melt-quenched amorphous Y–Ta–Sc–O (19.1 at.% Y, 11.7 at.% Ta, 4.6 at.% Sc and 64.7 at.% O) was studied in ML-DFT-r2SCAN (remark: a learned potential made the glass), where its predicted electronic band gap taking tail states into account equals 4.0 eV. CsKLiPaSe$_2$S$_2$ (P2/m) was studied in ML-DFT-HSE06, where its E$_{form}$ equals -1.6 eV per atom. Within ML-r2SCAN+rVV10, the (105) surface of LaGe2 (I41/amd) is found to have a vacuum work function of 3.7 eV. Within ML-DFT-r2SCAN, calcium indate (Imma) is found to have a direction-averaged phonon thermal conductivity of the isotopically pure crystal at 300 K from the Boltzmann transport equation with r2SCAN of 15 W/mK. the Al$_{0.4375}$Ga$_{0.5625}$As$_{0.625}$P$_{0.375}$/Hg$_{0.1875}$Zn$_{0.375}$Mg$_{0.4375}$S$_{0.4375}$Se$_{0.5625}$ heterojunction on a (001) GaAs substrate was studied in ML-HSE06+SOC (remark: this method failed a lab check), where its ΔE$_v$ (Al$_{0.4375}$Ga$_{0.5625}$As$_{0.625}$P$_{0.375}$ relative to Hg$_{0.1875}$Zn$_{0.375}$Mg$_{0.4375}$S$_{0.4375}$Se$_{0.5625}$) equals 0.9 eV. Within an ML model of a dielectric-dependent hybrid+SOC, AgNb0.75Sb0.25O3/Ba0.5Sr0.5TiO3 on Sr0.5Pb0.5SnO3(001) (remark: this method failed a lab check) is found to have a ΔE$_c$ (Ba$_{0.5}$Sr$_{0.5}$TiO$_3$ relative to AgNb$_{0.75}$Sb$_{0.25}$O$_3$) of 0.4 eV. melt-quenched amorphous Hf–B–Y–O (15.2 at.% Hf, 11.8 at.% B, 10 at.% Y and 63 at.% O) was studied in ML-DFT-r2SCAN (remark: a learned potential made the glass), where its low-frequency dielectric constant equals 14. TlIn$_2$AsF$_{10}$ (Pnnm) was studied in ML-r2SCAN+rVV10, where its B$_0$ equals 33 GPa. Within ML-r2SCAN+rVV10, Ac5In4FeIr5 (P63/mcm) is found to have an E$_{form}$ of -0.6 eV per atom. the lithiophosphate-type Li$_3$PO$_4$(010)/Au(001) interface was studied in ML-r2SCAN+rVV10 with HSE06 band edges, where its electron injection barrier equals 5.0 eV. orthorhombic InOF(100) on a cubic GaAs(110) substrate was studied in ML-r2SCAN+rVV10 with HSE06 band edges, where its ΔE$_v$ (InOF relative to GaAs) equals -3.3 eV. Within ML-DFT-r2SCAN, Ti(TeO$_3$)$_2$ (P2$_1$/c) is found to have a hole effective mass m$_p$* of 3.2 m_0. Within ML-r2SCAN+rVV10, bilayer AlIrSe$_4$ (remark: this method failed a lab check) is found to have a work of separation of 0.36 J m-2. CaSn$_2$S$_3$ (P2$_1$) was studied in ML-r2SCAN and r2SCAN+rVV10, where its electronic contribution to the dielectric constant equals 11. The (331) facet of RbBaBiTeO$_6$ (F$\bar{4}$3m) was studied in ML-DFT-r2SCAN, where its surface energy per unit area equals 0.8 J m-2. The (101) facet of BaOs$_3$RhB$_4$ (Pc) was studied in ML-DFT-r2SCAN, where its surface energy per unit area equals 1.6 J m-2. Ca$_2$PbSn$_3$O$_9$ (P3m1) (temperature: 300) was studied in ML-DFT-r2SCAN, where its direction-averaged phonon thermal conductivity of the isotopically pure crystal at 300 K from the Boltzmann transport equation with r2SCAN equals 2.8 W/mK. Ta$_2$Co$_2$GaSb (I$\bar{4}$2d) was studied in ML-r2SCAN+rVV10, where its electron effective mass equals 1.0 m_0. Within an ML model of a learned potential, melt-quenched amorphous Y–Si–Ta–Ti–O (11.1 at.% Y, 9.7 at.% Si, 9.7 at.% Ta, 3 at.% Ti and 66.4 at.% O) is found to have a density of 5.0 g/cm3. The Ni–Mn exchange defect in Mn$_7$Ni (Im$\bar{3}$m) (charge: 0) was studied in ML-DFT-r2SCAN, where its antisite pair formation energy (nearby sites) equals -0.2 eV. Within ML-DFT-r2SCAN, Y$_2$Ge$_3$O$_3$N$_4$ (P$\bar{4}$2$_1$m) is found to have an electronic contribution to the dielectric constant of 4.6. Within ML-DFT-r2SCAN, Na$_2$RaPuF$_8$ (I$\bar{4}$m2) is found to have a hole effective mass m$_p$* of 24 m_0. The (100) surface of AgIn5S8 (F-43m) (from the bulk band edges) was studied in ML-r2SCAN+rVV10, where its ionization energy equals 5.8 eV. PaAlC$_2$ (P3m1) was studied in ML-DFT-r2SCAN, where its static relative permittivity equals 36. Within ML-r2SCANh, La2ZnO4 (C2/m) (remark: without LO-TO splitting) is found to have a highest-frequency Γ mode without LO–TO splitting of 694 cm-1. BaZrV$_2$O$_8$ (C2/m) was studied in ML-DFT-r2SCAN, where its static relative permittivity equals 16. A P-on-Si substitution in Al$_2$SiO$_5$ (Pnma) was studied in ML-r2SCAN with HSE06 band edges (remark: further charges may be stable), where its (+1/0) defect level above the top of the valence band equals 5.4 eV. Fm-3m Au(111) on Pbcn BiVO4(010) was studied in ML-r2SCAN+rVV10 (remark: this method failed a lab check), where its work of separation equals 0.5 J m-2. Within ML-r2SCAN+rVV10, Fm-3m TiN(100) on Pnma GeS(100) (remark: this method failed a lab check) is found to have a work of separation of 0.7 J m-2. Within ML-DFT-r2SCAN, the (110) facet of La$_2$Ru$_2$Zn (C2/c) is found to have a surface energy per unit area of 1.0 J m-2. ScPd$_2$Al$_3$ (P6/mmm) was studied in ML-DFT-r2SCAN (remark: without LO-TO splitting), where its highest-frequency Γ mode without LO–TO splitting equals 414 cm-1. Within ML-r2SCAN+rVV10, Cs$_3$Mg$_2$Br$_7$ (I4/mmm) is found to have a static relative permittivity of 7.